# Learned estimates of DFT results for possibly hypothetical materials

[ML-r2SCAN+U shifted to the HSE06 gap] Y2CrBO7 [#12]: refractive index along the c axis at 589 nm = 2.13